Compound & Symmetry & System & Functional & Remark & Change in net magnetic moment [μB] \\
\hline
tetragonal ordered Mg$_{0.5}$Zn$_{0.5}$Cu & P4/mmm & neutral V$_\text{Mg}$, Mg-rich & ML-DFT (r2SCAN) & - & -0.01 \\
monoclinic SnHgCu$_{2}$Te$_{3}$S & Cm & neutral V$_\text{Hg}$, Hg-rich & ML-r2SCAN+rVV10 & - & 0.00 \\
rhombohedral Ta$_{5}$Ca$_{2}$C$_{6}$ & R$\bar{3}$m & neutral V$_\text{C}$, C-rich & ML-DFT (r2SCAN) & - & 0.00 \\
tetragonal AcPO$_{4}$ & I4$_{1}$/amd & neutral V$_\text{Ac}$, Ac-rich & ML-DFT (r2SCAN) & - & 2.35 \\
trigonal PdZnF$_{6}$ & P$\bar{3}$1c & neutral V$_\text{Pd}$, Pd-rich & ML-DFT (r2SCAN) & - & 2.29 \\
orthorhombic BaO$_{3}$ & Aea2 & neutral V$_\text{O}$, O-rich & ML-DFT (r2SCAN) & - & 0.01 \\
triclinic NiBi$_{2}$SiS$_{6}$ & P$\bar{1}$ & neutral V$_\text{Bi}$, Bi-rich & ML-DFT (r2SCAN) & - & 1.07 \\
tetragonal CrNb$_{4}$C$_{4}$ & I4/m & neutral V$_\text{C}$, C-rich & ML-DFT (r2SCAN) & - & 0.28 \\
rhombohedral RhLaF$_{5}$ & R$\bar{3}$c & neutral V$_\text{F}$, F-rich & ML-DFT (r2SCAN) & - & 0.94 \\
monoclinic SnAgK$_{2}$Cl$_{3}$F$_{4}$ & Cm & neutral V$_\text{F}$, F-rich & ML-DFT (r2SCAN) & - & 1.01 \\
zinc blende beryllium telluride & - & neutral V$_\text{Te}$, Te-rich & ML-DFT (r2SCAN) & - & 0.00 \\
cubic Y$_{3}$Li$_{4}$Ge$_{3}$O$_{12}$I & P$\bar{4}$3n & neutral V$_\text{O}$, O-rich & ML-DFT (r2SCAN) & - & 0.00 \\
hexagonal Sc$_{5}$N$_{3}$S & P6$_{3}$/mcm & neutral V$_\text{N}$, N-rich & ML-DFT (r2SCAN) & - & 0.01 \\
TlAs & I41md & neutral As vacancy, As-rich & ML-DFT (r2SCAN) & - & 0.00 \\
Bi2O3 & Pnma & neutral O vacancy, O-rich & ML-r2SCAN+rVV10 & - & -0.01 \\
tetragonal Sn$_{2}$BeMgP$_{4}$ & I$\bar{4}$ & neutral V$_\text{P}$, P-rich & ML-DFT (r2SCAN) & - & 0.98 \\
monoclinic W$_{3}$O$_{5}$ & C2/m & neutral V$_\text{O}$, O-rich & ML-DFT (r2SCAN) & - & 0.01 \\
tetragonal Y$_{2}$C$_{2}$O$_{7}$ & P4$_{3}$2$_{1}$2 & neutral V$_\text{O}$, O-rich & ML-DFT (r2SCAN) & - & 0.00 \\
BiNiSb & F-43m & neutral Ni vacancy, Ni-rich & ML-DFT (r2SCAN) & - & 0.00 \\
triclinic Sn$_{8}$PdGa$_{7}$ & P$\bar{1}$ & neutral V$_\text{Ga}$, Ga-rich & ML-DFT (r2SCAN) & - & 0.01 \\
trigonal Sc$_{3}$ErSiS$_{5}$ & P3m1 & neutral V$_\text{Er}$, Er-rich & ML-DFT (r2SCAN) & 4f moments left out & 0.00 \\
tetragonal GaAuSe$_{2}$ & I$\bar{4}$2d & neutral V$_\text{Se}$, Se-rich & ML-r2SCAN+rVV10 & - & 0.00 \\
monoclinic VKP$_{2}$S$_{6}$ & P2/c & neutral Vac$_\text{V}$, V-rich & ML-r2SCAN+rVV10 & - & 0.71 \\
cubic magnesium selenide & F$\bar{4}$3m & neutral V$_\text{Se}$, Se-rich & ML-DFT (r2SCAN) & - & 0.00 \\
Ca4PdSn8 & Pmm2 & neutral Ca vacancy, Ca-rich & ML-DFT (r2SCAN) & - & 0.00 \\
IrCu & Pm-3m & neutral Ir vacancy, Ir-rich & ML-DFT (r2SCAN) & - & -0.01 \\
tetragonal HgPd$_{5}$Se & P4/mmm & neutral V$_\text{Pd}$, Pd-rich & ML-DFT (r2SCAN) & - & -0.01 \\
monoclinic ordered Mg$_{0.5}$Zn$_{0.5}$Se & Cm & neutral V$_\text{Mg}$, Mg-rich & ML-r2SCAN+rVV10 & - & 0.18 \\
hexagonal MgPd$_{2}$La & P6$_{3}$/mmc & neutral V$_\text{La}$, La-rich & ML-DFT (r2SCAN) & - & 0.00 \\
tetragonal ScYSi & I4/mmm & neutral V$_\text{Sc}$, Sc-rich & ML-DFT (r2SCAN) & - & -3.39 \\
Sr3SiO & Pnma & neutral O vacancy, O-rich & ML-r2SCAN+rVV10 & - & 0.01 \\
tetragonal Rh$_{2}$Os$_{2}$Al$_{2}$ScBa & P$\bar{4}$m2 & neutral V$_\text{Ba}$, Ba-rich & ML-DFT (r2SCAN) & - & -0.01 \\